# Learned estimates of DFT results for known or invented materials (not calculations)

When TlW2(AsO4)3 (P-3m1) is calculated with ML-DFT (r2SCAN), the hole eff. mass is 3.2 m0.